Machine-learning estimates, not calculations

Compound & Method & Remark & Ideal work of separation [J/m^2] \\
\hline
cubic TiN (100) on a cubic ThRh$_{3}$ (100) substrate & ML-estimated r2SCAN+rVV10 & - & 3.95 \\
monoclinic HfO$_{2}$ (10$\bar{1}$) on an orthorhombic AlInN$_{2}$ (010) [wurtzite (10-10)] substrate & ML-estimated r2SCAN+rVV10 & - & 2.14 \\
cubic Bi$_{2}$Ru$_{2}$O$_{7}$ (111) on a rhombohedral TlBiS$_{2}$ (0001) substrate & ML-estimated r2SCAN+rVV10 & this method failed a lab check: work of separation & 0.4 \\
Im-3m W(111) on P21/c Ba2TiO4(001) & ML-estimated r2SCAN+rVV10 & this method failed a lab check: work of separation & 1.34 \\